Estimates, from a fitted model

# room-temperature ML-estimated IP for Zn0.67Sn1.33N2 (zinc tin nitride)
value = '6.58 electron volts'